Machine-learning estimates, not calculations

According to estimated DFT-HSE06, a pair made of As incorporated on the Si sublattice and an interstitial K atom in 4H-silicon carbide has a binding energy (positive if they attract) (Fermi level at mid-gap) of -0.44 eV. At the ML-DFT-HSE06 level, C on O's site next to interstitial Be in monoclinic HfO2 (P21/c) shows a binding energy (positive if they attract) (Fermi level at the host's own trapped hole's level) of -2.15 eV.